Output of a DFT surrogate for possibly hypothetical materials:

Calculations on Ir₃Sr on silica with ML-DFT (r2SCAN) (remark: a learned potential made the glass; this method failed a lab check) yield a Φ_m,eff of 3.1 eV.
With ML-DFT (r2SCAN), we obtain for ReFe on hafnium oxide (remark: a learned potential made the glass; this method failed a lab check) a Φ_m,eff of 4.2 eV.
Calculations on La₃Ir on alumina with ML-DFT (r2SCAN) (remark: a learned potential made the glass; this method failed a lab check) yield a Φ_m,eff of 3.4 eV.
With ML-DFT (r2SCAN), we obtain for largely disordered Ta₃La on hafnium oxide, with 2 interfacial O atoms per nm² (remark: a learned potential made the glass; this method failed a lab check) a Φ_m,eff of 3.5 eV.
Calculations on Os₃Sn on zirconia with ML-DFT (r2SCAN) (remark: a learned potential made the glass; this method failed a lab check) yield a Φ_m,eff of 4.4 eV.
With ML-DFT (r2SCAN), we obtain for crystalline Zr₃Mo on hafnium silicate, with 4.5 interfacial O atoms per nm² (remark: a learned potential made the glass; this method failed a lab check) a Φ_m,eff of 3.9 eV.
With ML-DFT (r2SCAN), we obtain for largely disordered Y₃Mo on hafnium oxide (remark: a learned potential made the glass; this method failed a lab check) a Φ_m,eff of 3.3 eV.
With ML-DFT (r2SCAN), we obtain for Ag3Nb on amorphous ZrO2 (remark: a learned potential made the glass; this method failed a lab check) a Φ_m,eff of 4.0 eV.
With ML-DFT (r2SCAN), we obtain for InNi on silica (remark: a learned potential made the glass; this method failed a lab check) a Φ_m,eff of 4.1 eV.
Calculations on Zr₃Mg on hafnium oxide with ML-DFT (r2SCAN) (remark: a learned potential made the glass; this method failed a lab check) yield a Φ_m,eff of 3.4 eV.
Calculations on crystalline W₃Mo on zirconia, with 4.5 interfacial O atoms per nm² with ML-DFT (r2SCAN) (remark: a learned potential made the glass; this method failed a lab check) yield a Φ_m,eff of 4.1 eV.
Calculations on largely disordered LuW on alumina, with 2 interfacial O atoms per nm² with ML-DFT (r2SCAN) (remark: a learned potential made the glass; this method failed a lab check) yield a Φ_m,eff of 3.4 eV.
Calculations on W₃Ga on hafnium oxide, with 7 interfacial O atoms per nm² with ML-DFT (r2SCAN) (remark: a learned potential made the glass; this method failed a lab check) yield a Φ_m,eff of 4.5 eV.
Calculations on Mo₃Al on hafnium oxide with ML-DFT (r2SCAN) (remark: a learned potential made the glass; this method failed a lab check) yield a Φ_m,eff of 3.8 eV.
Calculations on largely disordered Hf3Ca on amorphous HfO2 with 7 O/nm² between them with ML-DFT (r2SCAN) (remark: a learned potential made the glass; this method failed a lab check) yield a Φ_m,eff of 3.3 eV.
Calculations on crystalline Hf₃Mo on alumina, with 7 interfacial O atoms per nm² with ML-DFT (r2SCAN) (remark: a learned potential made the glass; this method failed a lab check) yield a Φ_m,eff of 3.3 eV.
With ML-DFT (r2SCAN), we obtain for crystalline Nb3AlN4 on amorphous SiO2 (remark: a learned potential made the glass; this method failed a lab check) a Φ_m,eff of 4.1 eV.
With ML-DFT (r2SCAN), we obtain for crystalline triniobium aluminide on hafnium oxide (remark: a learned potential made the glass; this method failed a lab check) a Φ_m,eff of 3.8 eV.
Calculations on Sr3Ni on amorphous HfSiO4 with ML-DFT (r2SCAN) (remark: a learned potential made the glass; this method failed a lab check) yield a Φ_m,eff of 3.6 eV.
With ML-DFT (r2SCAN), we obtain for crystalline MgVN2 on amorphous Al2O3 with 4.5 O/nm² between them (remark: a learned potential made the glass; this method failed a lab check) a Φ_m,eff of 5.0 eV.
With ML-DFT (r2SCAN), we obtain for crystalline HfMoC2 on amorphous Al2O3 with 7 O/nm² between them (remark: a learned potential made the glass; this method failed a lab check) a Φ_m,eff of 4.5 eV.
With ML-DFT (r2SCAN), we obtain for ReHf on alumina (remark: a learned potential made the glass; this method failed a lab check) a Φ_m,eff of 3.7 eV.
Calculations on PdW on alumina with ML-DFT (r2SCAN) (remark: a learned potential made the glass; this method failed a lab check) yield a Φ_m,eff of 4.5 eV.
Calculations on MoSn on amorphous HfSiO4 with ML-DFT (r2SCAN) (remark: a learned potential made the glass; this method failed a lab check) yield a Φ_m,eff of 4.5 eV.